# Output of a DFT surrogate for real and hypothetical materials

ML-r2SCAN+rVV10 run on RhTe(10-10) on a MnF2(100) substrate (remark: this method failed a lab check) finished: ideal work of separation (W_sep) = 0.35 J/m^2
ML-DFT (r2SCAN) run on PbTiO4 (R3m) finished: ε∞ = 6.53
ML-hybrid DFT (HSE06) run on Ca3SiO (Pnma), N on O's site (remark: further charges may be stable) finished: charge-state transition level (0/−1) referenced to the VBM = 0.00 eV
ML-r2SCAN+rVV10 run on Mn5Ge3(10-10) on a TlAsS2(001) substrate (remark: this method failed a lab check) finished: ideal work of separation (W_sep) = 1.23 J/m^2
ML-DFT (r2SCAN) run on Cu with Sr in solid solution (400 K) finished: intergranular segregation free energy = -2.00 eV
ML-RPBE run on Lu2Mo2O7 (Fd-3m), (331) surface plane finished: RPBE-calculated chlorine adsorption energy ΔE_Cl* = -1.80 eV
ML-hybrid DFT (HSE06) run on ZnInGaO4 (Cmcm), substitutional tin on the indium site (remark: further charges may be stable) finished: charge-state transition level (+1/0) referenced to the VBM = 2.72 eV
ML-DFT (r2SCAN) run on Ti5CO2N2 (C2/m) finished: estimated bandgap energy = 0.00 eV
ML-DFT (r2SCAN) run on MgTa3B8 (P6/mmm) finished: bulk modulus B0 = 263 GPa
ML-DFT (r2SCAN) run on SrNi4Sb12 (Im-3), (110) surface plane finished: WF = 4.29 eV
ML-r2SCAN+rVV10 run on Sc5HfN5 (C2/m) finished: estimated bandgap energy = 0.00 eV
ML-DFT (r2SCAN) run on Ba2B2Te5 (C2/m) finished: estimated bandgap energy = 1.13 eV
ML-HSE06 with spin–orbit coupling run on Zn0.125Mg0.875S–GaAs0.1875P0.5Sb0.3125 heterointerface on a (001) GaP substrate (remark: this method failed a lab check) finished: valence-band offset (Zn0.125Mg0.875S minus GaAs0.1875P0.5Sb0.3125) = -2.49 eV
ML-r2SCAN+rVV10 run on In(101) on a PtGe(001) substrate, fit 3 (remark: this method failed a lab check) finished: ideal work of separation (W_sep) = 1.56 J/m^2
ML-DFT (r2SCAN) run on ordered Te0.25Se2.75P2 (P1), (001) surface plane, from the bulk band edges finished: ionization potential = 5.51 eV
ML-RPBE run on Cr2GeC (P63/mmc), (10-10) surface finished: adsorption energy of CH3 calculated with the RPBE functional = 0.76 eV